{"compound": "Ba2CoAuGe", "space_group": "P4/nmm", "method": "ML-r2SCAN", "shear modulus [GPa]": 13.7}
{"compound": "C12H11BrN2O2S", "space_group": "R3m", "method": "ML-r2SCAN", "shear modulus [GPa]": 4.64}
{"compound": "LaSbGa2", "space_group": "Cmcm", "method": "ML-r2SCAN", "shear modulus [GPa]": 34.2}
{"compound": "Ge5As11", "space_group": "P1", "method": "ML-r2SCAN", "shear modulus [GPa]": 17.7}
{"compound": "La3AgGeSe7", "space_group": "P1", "method": "ML-r2SCAN+rVV10", "shear modulus [GPa]": 26.9}
{"compound": "Cu12Si6GeBi9W3", "space_group": "Amm2", "method": "ML-r2SCAN", "shear modulus [GPa]": 36.3}
{"compound": "Ti5Al3Ga2Co5Cu", "space_group": "I4/mmm", "method": "ML-r2SCAN", "shear modulus [GPa]": 97}
{"compound": "C20H18Br4Cl2I2N2O2", "space_group": "P-1", "method": "ML-r2SCAN+rVV10", "shear modulus [GPa]": 5.2}
{"compound": "Y10Sb3Te3", "space_group": "P-62m", "method": "ML-r2SCAN+rVV10", "shear modulus [GPa]": 37.5}
{"compound": "LaYZr12Si4Sn4", "space_group": "R-3m", "method": "ML-r2SCAN", "shear modulus [GPa]": 57}
{"compound": "LiAlSi2As4", "space_group": "I-42m", "method": "ML-r2SCAN", "shear modulus [GPa]": 35.3}
{"compound": "YTlTe", "space_group": "P-3m1", "method": "ML-r2SCAN+rVV10", "shear modulus [GPa]": 13.8}
{"compound": "Sr2ZnReO6", "space_group": "Fm-3m", "method": "ML-r2SCAN", "shear modulus [GPa]": 59}
{"compound": "Ca3Rh5In", "space_group": "P-3m1", "method": "ML-r2SCAN", "shear modulus [GPa]": 43.7}
{"compound": "CsIr8Zn2Mn4As2", "space_group": "P4/mmm", "method": "ML-r2SCAN", "shear modulus [GPa]": 57}
{"compound": "Al8Ti3S18", "space_group": "P3", "method": "ML-r2SCAN+U", "shear modulus [GPa]": 25.9}